Surrogate-model predictions

| formula | case | functional | remark | charge-state transition level (3-/5-) referenced to the VBM [eV] |
|---|---|---|---|---|
| m-hafnia | P_Hf-Mg_Hf associate | ML-HSE06 hybrid DFT | shallow levels aren't counted | 5.51 |